In place of calculations or measurements, all entries below give a machine-learned model's estimate of what the named method would yield. Some random noise has been added.

The binding energy (positive if they attract) (between neutral defects) obtained with ML-estimated DFT-HSE06 for a tellurium divacancy (V_Te–V_Te) in zinc-blende CdTe is 1.21 eV.
Turning to Mg on a host lattice site at the interface between ZrGe2 and Si(100) (remark: an idealized interface), the ML-estimated DFT-r2SCAN segregation energy (dopant energy at the best interface site minus that inside the semiconductor) amounts to -2.53 eV.
With ML-estimated DFT-HSE06, the E_bind (neutral defects, > 0 is attractive) for rhenium substituting for silicon neighboring sulfur at an interstitial site (Re_Si–S_i) in zinc-blende SiGe (compositionally ordered alloy) is 1.0 eV.
The ML-estimated DFT-r2SCAN result for the dopant segregation energy (best interface site relative to the semiconductor interior, negative if the interface is preferred) of an interstitial Ru atom at the MoSi2/Ge(110) interface (remark: an idealized interface) is about -2.4 eV.
The table lists the ML-estimated DFT-HSE06 binding energy (positive if they attract) (between neutral defects) for P on O's site next to Pt on Sc's site in cubic Sc2O3 (Ia-3) as 1.2 eV.
Going by ML-estimated DFT-r2SCAN, the relaxed separation energy per unit area for In(101)/HfSiO4(101) with 7.4e14 N atoms per square centimetre between film and substrate (remark: not checked against measurements) should be 0.98 J/m².
Within ML-estimated DFT-HSE06, the attachment energy (one extra neutral interstitial joining a neutral cluster, positive if bound) for interstitial Li bound to the vacancy-dopant cluster Se2V in diamond cubic Si comes to 2.1 eV.
The value we adopt for the ML-estimated DFT-r2SCAN segregation energy (energy change on moving the dopant from inside the semiconductor to its most stable interface site) of the Li_i defect at the Hf0.9Si0.1O1.45N0.36/SiGe(100) interface (remark: an idealized interface; a learned potential made the glass) is -2.06 eV.
The table lists the ML-estimated DFT-r2SCAN segregation energy per dopant atom for an interface between In and Si(110) containing an extra Sc atom between lattice sites (remark: an idealized interface) as -2.25 eV.
What does ML-estimated DFT-r2SCAN give for the interfacial dopant segregation energy of the As_Ge substitutional defect at the interface of W on Ge(100) (remark: an idealized interface)? -1.3 eV.
In the case of Bi on F's site next to Y on Ca's site in CaF2 (Fm-3m), the binding energy for neutral defects (positive means attraction) from ML-estimated DFT-HSE06 is about 3.41 eV.
Density functional theory with ML-estimated DFT-HSE06 puts the binding energy (positive if they attract) (between neutral defects) for the Se-Cl pair (Se(Ge)–Cl(i)) in diamond-cubic Ge (Fd-3m, no. 227) at 1.6 eV.
